Cu6PdSi2 [C2/m] by ML-r2SCAN -> formation enthalpy with spin-orbit coupling -0.1 eV per atom
triclinic CeNi₄In [P1, triclinic] by ML-r2SCAN -> magnetization M 0.00 μB per atom
monoclinic Ca₂Ac₂MgTi₃O₁₂ [P2₁/c, monoclinic] by ML-r²SCAN + spin-orbit coupling -> valence-band spin splitting 0.0 meV
tetragonal Zr₂Ir₅B₂Sb [P4/mbm, tetragonal] by ML-r2SCAN -> resistivity × MFP along the best axis 7 ×10⁻¹⁶ Ω m²
tetragonal CeIrPH [P4/nmm, tetragonal] by ML-r2SCAN -> stiffness matrix element C66 100 GPa
Immm K₂PtS₂ (011)/F4̄3m GaAs (110) stack by ML-r²SCAN+rVV10 -> interface dipole -1.2 eV
ZnHg4O [R3] by ML-r2SCAN -> phonon free energy Fph(298 K) -79 meV per atom
monoclinic TiIn₄Ni₃Pt [Pm, monoclinic] by ML-r2SCAN -> R at λ = 650 nm 57 %
Dy2IrMnO6 [P21/c], at 300 K by ML-r²SCAN+U -> lattice thermal diffusivity αL 1.3 mm²/s
Li3Y2CrO6 [P-3m1] by ML-r²SCAN+U -> E(lowest non-FM order) − E(FM) -4 meV per magnetic atom
tetragonal LiBaRhF₆ [P4₂nm, tetragonal] by ML-r²SCAN shifted to the HSE06 gap -> n(E ⊥ c) at 589 nm 1.6
monoclinic Li₂Ta₄O₁₁ [C2/m, monoclinic] by ML-r²SCAN+rVV10 -> electron density-of-states effective mass 1.8 m₀
monoclinic KCaB₅O₉ [P2₁/c, monoclinic] by ML-r2SCAN -> hydrostatic pressure coefficient of the energy gap 111 meV/GPa
cubic La₄Ir₇Ge₆ [Im3̄m, cubic] by ML-r2SCAN -> D(EF) with spin-orbit interaction 0.42 per eV per atom
La2PTe [R-3m] by ML-r²SCAN+rVV10 -> R at λ = 550 nm 26 %
orthorhombic V₆WBe₅ [Cmmm, orthorhombic] by ML-r2SCAN -> Fermi-level spin polarization -4 %